Mg10Ge2Pd2RhAu8 (space group Pmm2) by ML-r2SCAN => R at λ = 650 nm 73.9 %
W47B31Mo12Co10 metallic glass by ML-r2SCAN (remark: a learned potential made the glass) => mean bond length 2.606 Å